# Approximate values from a learned model for possibly hypothetical materials (not calculations)

Calculations on the Cu–Zn antisite pair in ZnCu₂ in P6₃/mmc, no. 194 (charge: 0) with ML-DFT (r2SCAN) yield an energy cost of swapping two nearby atoms of 0.14 eV. Calculations on Ca₃Mn₄NiO₁₂ in R3c, no. 161 (at 300 K) with ML-r2SCAN+U yield a κL (isotopically pure) of 7.2 W m-1 K-1. With ML-r2SCAN+rVV10 with HSE06 band edges, we obtain for monolayer GaS on NbC(100) (remark: this method failed a lab check) a Schottky barrier Φn of 0.29 eV. Calculations on a (101)-oriented surface of NiCoAs₂S₂ in P2₁, no. 4 with ML-r2SCAN+D4 yield a WF of 5.19 eV.